Estimates for ideal, clean interfaces

ML-estimated r²SCAN+rVV10 run on cubic AcH₂ (110)/hexagonal Nb₃S₄ (101̄0) interface finished: work of separation = 1.4 J/m²
ML-estimated r²SCAN+rVV10 run on orthorhombic Ba₂ZnBi₂ (010)/cubic Cs₂SnCl₆ (110) interface finished: work of separation = 0.66 J/m²